{"compound": "Mg₃Sn₃AsH₆O₁₃", "space_group": "P2₁/c", "method": "ML-HSE", "electronic dielectric constant": 3.32}
{"compound": "KLi₂Pa₃W₃O₁₈", "space_group": "P1̄", "method": "ML-r2SCANh", "electronic dielectric constant": 3.90}
{"compound": "AuGe₁₆F₃₁", "space_group": "P1", "method": "ML-HSE", "electronic dielectric constant": 2.89}
{"compound": "BaNi4O8", "space_group": "C2/m", "method": "ML-HSE", "electronic dielectric constant": 5.50}
{"compound": "CaTa₂Zn₂As₆Ir₂O₂₇", "space_group": "P1", "method": "ML-HSE", "electronic dielectric constant": 3.75}
{"compound": "BaLaNaO3", "space_group": "P21/m", "method": "ML-HSE", "electronic dielectric constant": 3.43}
{"compound": "MnGe₂Se₄", "space_group": "Cc", "method": "ML-r²SCAN", "electronic dielectric constant": 9.0}
{"compound": "MgMo2O5", "space_group": "Cmcm", "method": "ML-HSE06, on the structure from r2SCAN+U", "electronic dielectric constant": 4.70}
{"compound": "KV₃Sn₄S₂O₂₀", "space_group": "P3̄", "method": "ML-HSE", "electronic dielectric constant": 3.11}
{"compound": "Zn3In2Ga2Sn3F24", "space_group": "P-1", "method": "ML-r²SCAN", "electronic dielectric constant": 2.70}
{"compound": "BaCaZnSe₃", "space_group": "Cmcm", "method": "ML-HSE", "electronic dielectric constant": 5.33}
{"compound": "KMg₄P₃", "space_group": "P4/mmm", "method": "ML-r²SCAN", "r2SCAN-calculated ε_inf": 6.00}
{"compound": "Rb2NaMoF6", "space_group": "Fm-3m", "method": "ML-HSE", "electronic dielectric constant": 2.16}
{"compound": "Sr₆ScGa(BO₃)₆", "space_group": "R3̄", "method": "ML-HSE", "electronic dielectric constant": 3.01}
{"compound": "CoSiF6", "space_group": "R-3", "method": "ML-PBEsol+U", "electronic dielectric constant": 2.22}
{"compound": "Rb(N₂)₂", "space_group": "P1̄", "method": "ML-PBE0", "electronic dielectric constant": 2.30}